crystal & space group & theory & surface energy [J/m2] \\
\hline
(011) MgSiO₃ surface & #51 & ML-r²SCAN & 0.87 \\
(001) Tl₂SiTe₄ surface & #14 & ML-r2SCAN+rVV10 & 0.22 \\
(110) CuLuAsO surface & #129 & ML-r²SCAN & 0.95 \\
(101̄0) HgZn₅Al₄Se₉S₃ surface & #176 & ML-r²SCAN & 0.41 \\